Ca$_{3}$Zr$_{2}$O$_{7}$ (I4/mmm), (100) facet, from the bulk band edges; ML-r²SCAN; ionisation energy 4.88 eV
gadolinium metaborate (GdB$_{3}$O$_{6}$) (Ibam), (011) facet, from the bulk band edges; ML-r2SCAN+rVV10; ionisation energy 7.56 eV
BeVZnCuAsO$_{8}$ (P-1), (010) facet, from the bulk band edges; ML-r²SCAN; ionisation energy 7.14 eV
ScAs3S6 (R-3m), (01-12) surface, from the bulk band edges; ML-r2SCAN+rVV10; ionisation energy 5.58 eV
La2Te2O9 (P-1), (100) surface, from the bulk band edges; ML-r²SCAN; ionisation energy 6.49 eV
Na2Zn2SnPt2PbS8 (P-1), (1-20) surface, from the bulk band edges; ML-HSE; ionisation energy 5.66 eV
Ba$_{4}$AlIr$_{2}$O$_{10}$ (Cmc2$_{1}$), (110) facet, from the bulk band edges; ML-HSE; ionisation energy 4.00 eV
Ca(S$_{3}$)$_{2}$ (Fddd), (001) facet, from the bulk band edges; ML-HSE; ionisation energy 6.33 eV
PdAuF$_{6}$ (P-1), (010) facet, from the bulk band edges; ML-HSE; ionisation energy 9.63 eV
Zn4GaAl5S12 (P1), (011) surface, from the bulk band edges; ML-r²SCAN; ionisation energy 6.59 eV
Sr3NF3 (P21/m), (001) surface, from the bulk band edges; ML-r²SCAN; ionisation energy 2.89 eV
Dy2HfSi4P2O18 (P-1), (100) surface, from the bulk band edges; ML-HSE (remark: 4f levels left out); ionisation energy 9.04 eV
Rb$_{2}$UTaO$_{6}$ (Fm-3m), (211) facet, from the bulk band edges; ML-HSE; ionisation energy 5.69 eV
Rb$_{5}$Li$_{2}$Ag$_{3}$O$_{5}$ (I4/mmm), (001) facet, from the bulk band edges; ML-r2SCAN+rVV10; ionisation energy 2.55 eV
Ti2ON2 (P4/m), (210) surface, from the bulk band edges; ML-HSE; ionisation energy 6.17 eV
FeAsO$_{4}$·H$_{2}$O (P-1), (001) facet, from the bulk band edges; ML-HSE; ionisation energy 8.77 eV
RbMnF$_{4}$·Ag$_{2}$O (C2/c), (10-1) facet, from the bulk band edges; ML-HSE; ionisation energy 5.90 eV
BaSrY$_{2}$S$_{5}$ (Cmcm), (010) facet, from the bulk band edges; ML-HSE; ionisation energy 5.29 eV
CaLaBS$_{4}$ (P2$_{1}$/m), (10-1) facet, from the bulk band edges; ML-r²SCAN; ionisation energy 4.91 eV
β-lutetium disilicate, (20-1) facet, from the bulk band edges; ML-HSE; ionisation energy 8.57 eV
MgV$_{2}$O$_{4}$ (I4$_{1}$/a), (211) facet, from the bulk band edges; ML-r²SCAN; ionisation energy 4.40 eV
CsW$_{3}$Cl$_{9}$ (P-3), (11-20) facet, from the bulk band edges; ML-HSE; ionisation energy 6.22 eV
Sr$_{2}$Ca$_{2}$As$_{2}$O (I4/mmm), (110) facet, from the bulk band edges; ML-r²SCAN; ionisation energy 2.44 eV
Ba$_{2}$CaSnTe$_{4}$ (P2/m), (001) facet, from the bulk band edges; ML-HSE; ionisation energy 3.31 eV